Estimated by a model fitted to DFT

- HfZrO$_{4}$ in Pc, gallium-for-hafnium substitution complexed with a tellurium-for-oxygen substitution, an ordered alloy: ML-estimated HSE06 pairing energy (positive means attraction) for Fermi energy at the conduction band edge 0.67 eV
- diamond (C), potassium interstitial complexed with the lithium interstitial: ML-predicted HSE06 pairing energy (positive means attraction) for K$_{i}$[+1] + Li$_{i}$[+1] -> (K$_{i}$-Li$_{i}$)[+2] -0.53 eV
- 4H-SiC in P6$_{3}$mc, zinc-for-carbon substitution complexed with the fluorine interstitial: estimated HSE06 pairing energy (positive means attraction) for Zn$_{C}$[0] + F$_{i}$[-1] -> (Zn$_{C}$-F$_{i}$)[-1] 1.45 eV
- Y$_{3}$Al$_{5}$O$_{12}$ in Ia$\bar{3}$d, interstitial tungsten (W$_{i}$) diffusion, garnet, charge state +3: estimated HSE06 migration barrier 1.64 eV
- beta-Ga2O3 in C2/m, interstitial H next to interstitial Li: surrogate HSE06 pairing energy (positive means attraction) for H$_{i}$[+1] + Li$_{i}$[+1] -> (H$_{i}$-Li$_{i}$)[+2] -0.23 eV
- monoclinic ZrO2 in P21/c, Cd on Zr's site next to Sc on Zr's site: ML-HSE06 pairing energy (positive means attraction) for Fermi energy at mid-gap -0.27 eV
- monoclinic HfO2 in P21/c, B on Hf's site next to W on Hf's site: ML-estimated HSE06 pairing energy (positive means attraction) for B$_{Hf}$[-1] + W$_{Hf}$[+1] -> (B$_{Hf}$-W$_{Hf}$)[0] 0.67 eV
- α-quartz SiO$_{2}$, zirconium-for-silicon substitution complexed with the nitrogen interstitial: ML-HSE06 (remark: shallow levels aren't counted) (+1/0) thermodynamic transition level below the conduction band edge 5.1 eV
- rhombohedral LaAlO$_{3}$, fluorine-for-oxygen substitution complexed with the potassium interstitial: surrogate HSE06 pairing energy (positive means attraction) for Fermi energy at the conduction band edge 0.01 eV
- sinoite (Si$_{2}$N$_{2}$O), sulfur-for-oxygen substitution complexed with a zinc-for-silicon substitution: ML-predicted HSE06 pairing energy (positive means attraction) for S$_{O}$[0] + Zn$_{Si}$[0] -> (S$_{O}$-Zn$_{Si}$)[0] 2.67 eV
- α-Al$_{2}$O$_{3}$, rhenium-for-aluminum substitution complexed with the lithium interstitial: estimated HSE06 (remark: shallow levels aren't counted) (-1/-2) thermodynamic transition level above the valence band edge 7.88 eV
- wurtzite ZnO in P63mc, Be on Zn's site next to a vacancy of O: ML-estimated HSE06 (remark: shallow levels aren't counted) (+2/0) thermodynamic transition level above the valence band edge 2.05 eV
- β-Si$_{3}$N$_{4}$, carbon-for-nitrogen substitution complexed with a zirconium-for-silicon substitution: estimated HSE06 (remark: shallow levels aren't counted) (-1/-2) thermodynamic transition level above the valence band edge 5.24 eV
- hafnon (HfSiO$_{4}$), molybdenum-for-hafnium substitution complexed with the oxygen self-interstitial: ML-predicted HSE06 pairing energy (positive means attraction) for Mo$_{Hf}$[-2] + O$_{i}$[-2] -> (Mo$_{Hf}$-O$_{i}$)[-4] -0.83 eV
- GeO2 in P3121, Pd migration by the interstitial mechanism, α-quartz, charge +1: estimated HSE06 migration barrier 0.46 eV
- MgO in Fm-3m, vacancy of Mg next to interstitial Cr: ML-predicted HSE06 pairing energy (positive means attraction) for V$_{Mg}$[-2] + Cr$_{i}$[0] -> (V$_{Mg}$-Cr$_{i}$)[-2] 0.95 eV
- BN in F-43m, Be on B's site next to Cu on B's site: surrogate HSE06 (remark: shallow levels aren't counted) (0/-1) thermodynamic transition level above the valence band edge 0.93 eV
- B3 AlAs, boron-for-aluminum substitution complexed with a carbon-for-aluminum substitution: ML-estimated HSE06 pairing energy (positive means attraction) for B$_{Al}$[0] + C$_{Al}$[-1] -> (B$_{Al}$-C$_{Al}$)[-1] 0.12 eV
- 2H-MoS$_{2}$, potassium-for-molybdenum substitution complexed with a tantalum-for-molybdenum substitution: surrogate HSE06 (remark: shallow levels aren't counted) (-1/-2) thermodynamic transition level above the valence band edge 0.73 eV
- tungstenite (WS$_{2}$) in P6$_{3}$/mmc, fluorine-for-sulfur substitution complexed with a tantalum-for-tungsten substitution: ML-HSE06 pairing energy (positive means attraction) for F$_{S}$[0] + Ta$_{W}$[-1] -> (F$_{S}$-Ta$_{W}$)[-1] 0.43 eV
- InP in F$\bar{4}$3m, vacancy-assisted diffusion of substitutional chlorine on phosphorus sites, zinc-blende, charge state +1: surrogate HSE06 migration barrier 2.3 eV
- c-Si, nitrogen interstitial complexed with the vanadium interstitial: ML-predicted HSE06 pairing energy (positive means attraction) for neutral defects 2.41 eV
- InGaZnO4 in P2/m, Be on Zn's site next to P on Ga's site, an ordered alloy: surrogate HSE06 pairing energy (positive means attraction) for Be$_{Zn}$[0] + P$_{Ga}$[+2] -> (Be$_{Zn}$-P$_{Ga}$)[+2] 0.17 eV
- Cu in Fm-3m, Cr migration by the vacancy mechanism, fcc, on Cu's site, paired with a vacancy of Cu: ML-r²SCAN migration barrier 0.79 eV
- GaSb in F$\bar{4}$3m, interstitial tungsten (W$_{i}$) diffusion, zinc-blende, charge state 0: surrogate HSE06 migration barrier 1.18 eV
- alpha-SnO in P4/nmm, interstitial H next to interstitial N: ML-estimated HSE06 pairing energy (positive means attraction) for Fermi energy at mid-gap 1.2 eV
- C-type Y$_{2}$O$_{3}$, scandium-for-yttrium substitution complexed with an yttrium vacancy: ML-estimated HSE06 pairing energy (positive means attraction) for Sc$_{Y}$[0] + V$_{Y}$[+1] -> (Sc$_{Y}$-V$_{Y}$)[+1] 0.53 eV
- wurtzite AlN in P6$_{3}$mc, germanium-for-aluminum substitution complexed with a tellurium-for-nitrogen substitution: surrogate HSE06 (remark: shallow levels aren't counted) (0/-1) thermodynamic transition level above the valence band edge 5.36 eV
- cubic BAs in F$\bar{4}$3m, strontium-for-boron substitution complexed with the lithium interstitial: ML-predicted HSE06 pairing energy (positive means attraction) for Sr$_{B}$[+1] + Li$_{i}$[+1] -> (Sr$_{B}$-Li$_{i}$)[+2] 0.29 eV
- cuprite (Cu$_{2}$O), hafnium-for-copper substitution complexed with a zirconium-for-copper substitution: ML-HSE06 pairing energy (positive means attraction) for neutral defects 0.87 eV
- GaAs in F$\bar{4}$3m, interstitial hafnium (Hf$_{i}$) diffusion, zinc-blende, charge state 0: surrogate r²SCAN migration barrier 1.63 eV
- wurtzite GaN, sulfur-for-nitrogen substitution complexed with a nitrogen vacancy: ML-predicted HSE06 pairing energy (positive means attraction) for S$_{N}$[+1] + V$_{N}$[+1] -> (S$_{N}$-V$_{N}$)[+2] -0.25 eV